ML estimates for real and hypothetical materials (not calculations).

YMgSbO (P4/nmm) | ML-r2SCAN | longitudinal sound speed: 4.84 km/s
Sc5Pd4Se (P4/mmm) | ML-r2SCAN | longitudinal sound speed: 4.90 km/s
Mn(SbO4)F (P-1) | ML-r2SCAN+U | longitudinal sound speed: 6.64 km/s
Hf2RhAl3 (R-3m) | ML-r2SCAN | longitudinal sound speed: 5.64 km/s
CaCu2GeSe4 (I-42m) | ML-r2SCAN | longitudinal sound speed: 3.79 km/s
La5RuFe3 (P63/mcm) | ML-r2SCAN | longitudinal sound speed: 3.05 km/s
Zr3O (I-4) | ML-r2SCAN | longitudinal sound speed: 5.85 km/s
Ca3La3Ag4 (Amm2) | ML-r2SCAN | longitudinal sound speed: 3.16 km/s
Ti7TaFe8 (Pm-3m) | ML-r2SCAN | longitudinal sound speed: 6.55 km/s
Sr2Cu3PtGe4 (P-4m2) | ML-r2SCAN | longitudinal sound speed: 4.18 km/s
La3Y13Mg3Zr3Ni3 (Pmm2) | ML-r2SCAN | longitudinal sound speed: 3.98 km/s
SrB2C2 (I4/mcm) | ML-r2SCAN | longitudinal sound speed: 8.53 km/s
Ta3Sr2N (P4132) | ML-r2SCAN | longitudinal sound speed: 4.01 km/s
Ba2MgAg6Ga (P4/mnc) | ML-r2SCAN | longitudinal sound speed: 3.18 km/s
SrCaGaO4 (I4mm) | ML-r2SCAN+U | longitudinal sound speed: 6.64 km/s
NbCu2Pt (Pmmn) | ML-r2SCAN | longitudinal sound speed: 4.94 km/s
Y3Zr2Mn3 (Immm) | ML-r2SCAN | longitudinal sound speed: 4.33 km/s
V4WRu3 (Pmmm) | ML-r2SCAN | longitudinal sound speed: 6.20 km/s
LaRhF (Cmcm) | ML-r2SCAN | longitudinal sound speed: 4.27 km/s
Ti4ZnSiN2 (P-6m2) | ML-r2SCAN | longitudinal sound speed: 7.90 km/s
Y4Mn3ZnO8F4 (R3m) | ML-r2SCAN | longitudinal sound speed: 6.22 km/s
FeNiSbPd7 (I4/m) | ML-r2SCAN | longitudinal sound speed: 4.68 km/s
AgAu7Ti2 (I4/mmm) | ML-r2SCAN | longitudinal sound speed: 3.56 km/s
Pt9In2Ba (P4/mmm) | ML-r2SCAN | longitudinal sound speed: 3.80 km/s
NaLaNi (Cmcm) | ML-r2SCAN | longitudinal sound speed: 2.79 km/s
La3In4 (R-3) | ML-r2SCAN | longitudinal sound speed: 3.14 km/s
Ti3GaO (I4/mcm) | ML-r2SCAN | longitudinal sound speed: 6.80 km/s
RbGe6As6 (C2/m) | ML-r2SCAN | longitudinal sound speed: 3.12 km/s
Sc3Si6N11 (P1) | ML-r2SCAN | longitudinal sound speed: 9.52 km/s
CoPtSnO6 (P42nm) | ML-r2SCAN+U | longitudinal sound speed: 6.39 km/s
Fe2Ni3Ag3 (Pmmm) | ML-r2SCAN | longitudinal sound speed: 4.83 km/s
Co4GaGe3 (Fmmm) | ML-r2SCAN | longitudinal sound speed: 5.72 km/s